Surrogate-model predictions

We ran surrogate HSE06 on the nearest-neighbour pair of Y on the Hf sublattice and Ag substituting for Hf in HfO2 (Pca21) and found that its fixed-charge binding energy for Ag_Hf(+1) + Y_Hf(0) → Ag_Hf–Y_Hf(+1) is 0.68 eV.